GeB3O6 [P2_1/c], (110) surface plane, from the bulk band edges | ML-r²SCAN | ionisation energy: 7.82 eV
SmTaB4 [P6/mmm], (10-10) surface plane | ML-r2SCAN+rVV10 | work function φ: 3.23 eV
CdFe2OTe3 [Pmc2_1] | ML-r²SCAN (remark: without LO-TO splitting) | maximum zone-center phonon frequency (no LO-TO splitting): 522 cm^-1
CsYSiS4 [P2_12_12_1], v_S | ML-r2SCAN with HSE06 band edges (remark: further charges may be stable) | (1+/0) defect level above the top of the valence band: 1.62 eV
glassy Si0.88N0.12 (density 2.442 g/cm³) | ML-r²SCAN (remark: a learned potential made the glass) | DC dielectric constant: 17.1
YScTe2S [Cmcm] | ML-r²SCAN | electron effective mass: 0.56 m₀
Na3WSc2(PO4)3 [P-1] | ML-r2SCAN+U (remark: without LO-TO splitting) | maximum zone-center phonon frequency (no LO-TO splitting): 1110 cm^-1
PrH2(110)/BaGeO3(001) | ML-r2SCAN+rVV10 with HSE06 band edges (remark: this method failed a lab check; 4f levels left out) | electron injection barrier: 0.23 eV
V4Cu6AgMoO18 [P2_1/c] | ML-HSE06 | high-frequency dielectric constant ε∞: 5.17
ordered Ca0.5Ba0.5CO3 [R-3] | ML-r2SCAN+U | electron effective mass: 1.20 m₀
Im-3m Na(110) on P-3m1 Nd2O2S(0001) | ML-r2SCAN+rVV10 (remark: this method failed a lab check) | work of separation W_sep: 0.42 J m⁻²
interface between Hf5Sn3 and InAlP2(110) | ML-r²SCAN | interfacial energy per unit area (γ_int): -0.02 J m⁻²
La3CuSiS7 [P6_3], v_Cu | ML-HSE06 (remark: further charges may be stable) | (0/1-) defect level above the top of the valence band: 0.39 eV
melt-quenched amorphous Fe71Ir14Y15 | ML-r²SCAN (remark: a learned potential made the glass) | mass per unit volume: 8.56 g/cm^3
Tl2HgS2 [P-1] | ML-r²SCAN (remark: without LO-TO splitting) | maximum zone-center phonon frequency (no LO-TO splitting): 305 cm^-1
ThV3O8 [I-42m], O diffusion via vacancies, ion charge: -2, path: the easiest | ML-r2SCAN on a learned potential's paths | migration barrier: 0.49 eV
Ca0.5Pb0.5Zr0.5Ge0.5O3/BiGaO3 heterojunction (substrate: LSAT(001)) | an ML model of a dielectric-dependent hybrid with spin–orbit coupling (remark: this method failed a lab check) | Ev(first layer) - Ev(second layer): 0.11 eV
C2/c Ba2ZnO3(001) on P63/mmc Co(10-11) | ML-r2SCAN+rVV10 (remark: this method failed a lab check) | work of separation W_sep: 1.64 J m⁻²
In0.6875Al0.3125As0.875P0.125/GaAs1−xSbx (x = 0.875) heterojunction (substrate: In0.875Al0.125As(001)) | ML-HSE06 with spin–orbit coupling (remark: this method failed a lab check) | Ev(first layer) - Ev(second layer): -0.71 eV
trigonal Si3N4(10-10) deposited on ZnCN2(110) | ML-r2SCAN+rVV10 (remark: this method failed a lab check) | work of separation W_sep: 1.68 J m⁻²
α-chromium, dilute-limit Mg incorporation | ML-r²SCAN | solution energy relative to the elemental solute: 1.29 eV
Ga11Sn6 [Amm2], neutral Ga vacancy, Ga-rich | ML-r²SCAN | E_form: -0.01 eV
Ca2SnO4(101) on a ZnF2(110) substrate | ML-r2SCAN+rVV10 with HSE06 band edges | Ev(film) - Ev(substrate): 2.02 eV
cubic GaN(110) on a BeS(100) substrate | ML-r2SCAN+rVV10 with HSE06 band edges | Ev(film) - Ev(substrate): -0.36 eV
glassy B0.6Sc0.4OxNy (N/(N+O) = 0.25) | ML-r2SCAN+rVV10 (remark: a learned potential made the glass) | mass per unit volume: 2.86 g/cm^3
C2/c Cu6Sn5(001) on F-43m NbFeSb(110) | ML-r2SCAN+rVV10 with HSE06 band edges (remark: this method failed a lab check) | electron injection barrier: 0.54 eV
Ba5Pt2O9 [P321], N on O's site | ML-r2SCAN with HSE06 band edges (remark: further charges may be stable) | (1+/0) defect level above the top of the valence band: 0.43 eV
Sc3Rh2P3 [Cmcm] | ML-r²SCAN | estimated VBM–CBM gap: 0.00 eV
aluminum monotelluride (AlTe) [P2_1/c], (100) surface plane | ML-r2SCAN+rVV10 | ionisation energy: 5.29 eV
In0.25Al0.0625Ga0.6875As/InxGa1−xAs (x = 0.625) heterojunction (substrate: MgS0.5Se0.5(110)) | ML-HSE06 with spin–orbit coupling (remark: this method failed a lab check) | Ev(first layer) - Ev(second layer): -0.14 eV
ScRhF6 [R-3], O on F's site | ML-HSE06 (remark: further charges may be stable) | (0/1-) defect level above the top of the valence band: 2.75 eV
MnP2 [Cmmm] | ML-r²SCAN | shear elastic modulus: 111 GPa